Within ML-DFT (PBEsol), Ti4Mo3Ir2C5 (R-3m, no. 166) is found to have an E of 379 GPa.